## ZrRh3/O-terminated diamond (001) stack
ML-r2SCAN with HSE06 band edges results
remark: this method failed a lab check
electron Schottky barrier: 3.45 eV

## PSi/c-BN (001) stack
ML-r2SCAN with HSE06 band edges results
remark: this method failed a lab check
electron Schottky barrier: 2.94 eV

## ZrB2/AlSb (110) stack
ML-r2SCAN with HSE06 band edges results
remark: this method failed a lab check
electron Schottky barrier: 0.84 eV

## Nb5Te4 on SiGe(001)
ML-r2SCAN with HSE06 band edges results
remark: this method failed a lab check
electron Schottky barrier: 0.65 eV

## TiGa3/AlGaAs2 (001) stack
ML-r2SCAN with HSE06 band edges results
remark: this method failed a lab check
electron Schottky barrier: 0.84 eV

## PdSn4/AlGaN2 (000-1) stack
ML-r2SCAN with HSE06 band edges results
remark: this method failed a lab check
electron Schottky barrier: 2.24 eV

## Er5Si3/Si (111) stack
ML-r2SCAN with HSE06 band edges results
remark: this method failed a lab check; 4f levels left out
electron Schottky barrier: 0.28 eV

## Nb5Si3 on AlSb(001)
ML-r2SCAN with HSE06 band edges results
remark: this method failed a lab check
electron Schottky barrier: 1.00 eV